Values estimated by a neural network for materials that may not exist (not simulated directly)

BaHgGeS$_4$ (Pnn2, no. 34)
functional: ML-r²SCAN+rVV10
low-frequency dielectric constant: 12

HfTe$_2$/1L WSSe (Se side down) junction
functional: ML-r²SCAN+rVV10
energy per unit area to separate the interface into unrelaxed slabs: 0.3 J m-2

Ni$_3$Sn$_4$(100) [C2/m]/SnO(001) [P4/nmm]
functional: ML-r²SCAN+rVV10 with HSE06 band edges
remark: this method failed a lab check
n-type Schottky barrier: -0.1 eV

junction between PbZr$_x$Ti$_{1-x}$O$_3$ (x = 0.25) and PbSnO$_3$ (substrate: PbSn$_{0.5}$Ti$_{0.5}$O$_3$(001))
functional: an ML model of a dielectric-dependent hybrid+SOC
remark: this method failed a lab check
valence-band offset (first layer minus the second layer): 0.4 eV

In0.0625Ga0.9375As/In0.4375Ga0.5625As on InP(001)
functional: ML-HSE06+SOC
remark: this method failed a lab check
valence-band offset (first layer minus the second layer): 0.1 eV

Ni2V2S7 (P21/c), neutral S vacancy, S-rich
functional: ML-r²SCAN+U
energy of formation: 1.3 eV

SnO$_2$(110) [P4$_2$/mnm]/Ca$_3$VN$_3$(100) [Cmcm] junction
functional: ML-r²SCAN+rVV10 with HSE06 band edges
valence-band offset (film minus the substrate): -3.0 eV

PdZrF$_8$ (palladium zirconium fluoride) (P2$_1$/c, no. 14)
functional: ML-r²SCAN+rVV10
remark: without LO-TO splitting
highest-frequency Γ mode without LO–TO splitting: 707 cm-1

CdZnO2 (Cc)
functional: ML-r²SCAN+rVV10
formation energy per atom: -1.4 eV per atom

Sr4Ir8P7 (P21/m)
functional: ML-r²SCAN
formation energy per atom: -1.0 eV per atom

GaAs/In0.375Al0.1875Ga0.4375As0.5P0.5 on InP(001)
functional: ML-HSE06+SOC
remark: this method failed a lab check
conduction-band offset (second layer minus the first layer): 0.3 eV

Au$_3$Zn deposited on ZnS(110)
functional: ML-r²SCAN
interface energy per unit area: 0.8 J m-2

NdAlO$_3$(10$\bar{1}$4) [R$\bar{3}$c]/Sr$_2$GeSe$_4$(100) [Ama2] junction
functional: ML-r²SCAN+rVV10 with HSE06 band edges
remark: 4f levels left out
valence-band offset (film minus the substrate): -1.7 eV

PtBr$_4$ bilayer
functional: ML-r²SCAN+rVV10
remark: this method failed a lab check
separation energy per unit area: 0.23 J m-2

SiO$_2$/HfO$_2$ (amorphous, oxide dipole layer with Nb/La = 75/25)
functional: ML-r²SCAN
remark: a learned potential made the glass; this method failed a lab check; the HfO2 is largely crystalline
threshold voltage shift ΔV$_{th}$: -0.28 V

SrAc$_2$Co$_2$ThO$_8$ (103) (P4/mmm, no. 123)
functional: ML-r²SCAN
surface energy: 1.0 J m-2

LaYFe$_5$Si$_4$ (lanthanum yttrium iron silicide) (P$\bar{1}$, no. 2)
functional: ML-r²SCAN+rVV10
modulus of rigidity: 67 GPa

CoSi$_2$(110)/1L WS$_2$ junction
functional: ML-r²SCAN+rVV10
energy per unit area to separate the interface into unrelaxed slabs: 0.5 J m-2

P-6m2 MoP(0001) on Pnma Ru4Si3(001)
functional: ML-r²SCAN+rVV10
remark: this method failed a lab check
work of separation per unit area: 5.0 J m-2

Ti3CSe (Cmcm)
functional: ML-r²SCAN
intraband plasma energy at the r2SCAN level: 2.6 eV

CsNaCuAs (cesium sodium copper arsenide) (P2$_1$/m, no. 11), (20$\bar{1}$) surface plane
functional: ML-r²SCAN+rVV10
E$_{vac}$ − E$_{VBM}$: 1.7 eV

CoRh2Pt8 (Pmn21)
functional: ML-r²SCAN
predicted energy gap: 0.0 eV

Ti$_3$SiC$_2$(10$\bar{1}$2) [P6$_3$/mmc]/CaTe(100) [Fm$\bar{3}$m]
functional: ML-r²SCAN+rVV10 with HSE06 band edges
remark: this method failed a lab check
n-type Schottky barrier: 0.6 eV

K$_2$SnSe$_2$ (potassium tin selenide) (P2$_1$/c, no. 14)
functional: ML-r²SCAN+rVV10
modulus of rigidity: 8 GPa